Estimates, from a fitted model

For each compound: ML-estimated band gap [electron volts]; ML-estimated heat conductivity [W/mK]; ML-estimated electronic permittivity; ML-estimated bulk modulus [GPa]
TmO3 = 4.22 2.8 3.6 118
GdBr2I2Cl3 = 2.23 0.76 4.2 12.1
Cu2ZnSn0.18Ge0.82O4 = 1.78 2.6 4.5 104
GeH12C4O3 = 5.96 1.8 2.4 9.8
La3AsS5F2 = 2.56 1.2 5.5 63
KB3P2O10 = 7.81 3.3 2.4 43.0
GdSeClO3 (No. 62) = 5.07 1.9 3.5 51
Cs3Zr5.25Hf1.75BCl20 = 1.58 0.9 4.7 23.9
CdGa4P4Se (No. 160) = 2.14 10 9 79
Fe(NCO)2 = 3.38 4.0 3.2 42.3
SiNi2Se4 = 0.88 3.3 11 74
SeIn2Te2 = 1.12 0.9 7.7 26.8
HoGa0.68Cr0.32O3 (No. 62) = 3.50 2.7 4.0 187
TaAg3S4 = 2.61 1.0 4.8 24.2
MgPrAsO = 1.95 4.1 7.3 81
Nb0.25AuSe0.75 = 1.37 2.2 8 39.6
EuInCuS3 = 1.99 1.3 6.6 51
MgZn(CoO2)4 (Fd-3m) = 2.08 9 5.3 220
caesium hexafluorophosphate (CsPF6) = 10.03 1.3 1.8 11.7
TlSn0.7Ni1.3S4 = 1.04 1.4 8 39.6
CsBaH3 = 4.13 2.0 3.3 14.9
Sn0.86Ca0.14S = 1.21 0.73 12 39.1
SrLu1.92Dy0.08Se4 = 2.26 1.5 6.2 60
CsSn0.9Ge0.1Br3 (No. 221) = 1.84 0.57 6.0 18.8
Al0.66B0.34N = 5.95 22 4.2 229
K3Ag0.6Rb0.4Sn3Se8 = 1.88 0.58 5.4 18.3
Ta0.9Nb1.1CoO6 (No. 136) = 2.66 2.5 5.3 191
CsCuSe0.05Te0.95 = 1.74 1.2 6.0 25.8
CsLu7Te11 = 1.05 1.1 7.7 33.5
LiCuSbSe2.75S0.25 = 0.99 0.74 10 35.1
Cu2NCl = 1.98 2.3 5.5 46.5
GeO5 = 4.18 4.1 2.6 18.1